crystal  symmetry  functional  result
orthorhombic Ca8CuIn2(010) surface  Pccn  ML-RPBE  O adsorption energy (RPBE) -2.7 eV
trigonal TaGa6N2(0001) surface  P-3m1  ML-RPBE  N adsorption energy (RPBE) 0.7 eV
orthorhombic ZrBi(021) surface  Cmcm  ML-RPBE  O adsorption energy (RPBE) -2.5 eV
monoclinic NbTa5C6(20-1) surface  C2/m  an ML model of the study of adsorption in HSE06 (starting from r2SCAN's structures)  HSE06 ΔE_ads(H) -0.1 eV